Surrogate-model predictions

Compound, Theory, Remark, Work of separation [J/m²]
Mg(0001) (P6_3/mmc)/InN(0001)B (P6_3mc), estimated r²SCAN+rVV10, this method failed a lab check: work of separation, 2.4
ScRh3(100) (Pm-3m)/Sr2In2O5(100) (Ima2), estimated r²SCAN+rVV10, this method failed a lab check: work of separation, 2.8
Ir(110) (Fm-3m)/Sr3V2O8(01-12) (R-3m), estimated r²SCAN+rVV10, this method failed a lab check: work of separation, 1.3
ZrGe2(010) (Cmcm)/ZrB12(100) (Fm-3m), estimated r²SCAN+rVV10, -, 3.4
YPt3(100) (Pm-3m)/Ge(110) (Fd-3m), estimated r²SCAN+rVV10, this method failed a lab check: work of separation, 3.8
SrHg(110) (Pm-3m)/PtSi(100) (Pnma), estimated r²SCAN+rVV10, -, 2.2
BeTe(110) (F-43m)/CuInS2(110) (I-42d), estimated r²SCAN+rVV10, -, 1.3
Al(110) (Fm-3m)/Cu3TaTe4(110) (P-43m), estimated r²SCAN+rVV10, this method failed a lab check: work of separation, 0.7